ScP2 (space group P4/nmm)
functional: ML-DFT-r2SCAN
lowest volume plasmon energy E_p: 18.9 eV

tetragonal Au8Zr (space group I4/mmm)
functional: ML-DFT-r2SCAN
lowest volume plasmon energy E_p: 12.5 eV

orthorhombic ErGa4Ni (space group Cmcm)
functional: ML-DFT-r2SCAN
lowest volume plasmon energy E_p: 14.8 eV

LiSn4Se8 (space group F-43m)
functional: ML-DFT-r2SCAN
lowest volume plasmon energy E_p: 0.6 eV

tetragonal Ca2Fe4Ni3Zn (space group P-4m2)
functional: ML-DFT-r2SCAN
lowest volume plasmon energy E_p: 11.2 eV

V8Se4Cr (space group C2/m)
functional: ML-DFT-r2SCAN
lowest volume plasmon energy E_p: 21.2 eV

Sc2NiCu (space group P21/m)
functional: ML-DFT-r2SCAN
lowest volume plasmon energy E_p: 13.2 eV

cubic O3PbPd (space group Pm-3m)
functional: ML-r2SCAN+U
lowest volume plasmon energy E_p: 3.7 eV

TiV5 (space group C2/m)
functional: ML-DFT-r2SCAN
lowest volume plasmon energy E_p: 10.4 eV

tetragonal AgGa2Sc3 (space group P4/mmm)
functional: ML-DFT-r2SCAN
lowest volume plasmon energy E_p: 13.3 eV

Sr2RhIrAl4 (space group Amm2)
functional: ML-DFT-r2SCAN
lowest volume plasmon energy E_p: 13.5 eV

rhombohedral C6In4Ta5Ti5 (space group R-3m)
functional: ML-DFT-r2SCAN
lowest volume plasmon energy E_p: 17.1 eV

orthorhombic LaPd3Ta5 (space group Cmcm)
functional: ML-DFT-r2SCAN
lowest volume plasmon energy E_p: 14.8 eV

orthorhombic IrNbPdRu (space group Pmmm)
functional: ML-DFT-r2SCAN
lowest volume plasmon energy E_p: 11.3 eV

orthorhombic Ce3Ga3La2TiW (space group Immm)
functional: ML-DFT-r2SCAN
lowest volume plasmon energy E_p: 12.8 eV

La4Ir3Al (space group Pmm2)
functional: ML-DFT-r2SCAN
lowest volume plasmon energy E_p: 11.9 eV